Q: What does ML-r2SCAN give for the (201) AlCo₃Tc₂ surface (Cmmm)?
A: The surface energy is 2.54 J/m2.